Estimated by a model fitted to DFT

## polar orthorhombic HfO2, complex of a C_O substitution and lithium at a hafnium site
ML-predicted HSE06 results
remark: shallow levels aren't counted
transition level above valence band (-1/-2): 3.96 eV